Neural-network predictions for possibly hypothetical materials (not simulated directly)

With ML-r²SCAN shifted to the HSE06 gap + spin-orbit coupling, we obtain for monoclinic LiYbI4 in C2/m a 589 nm refractive index of 2.1.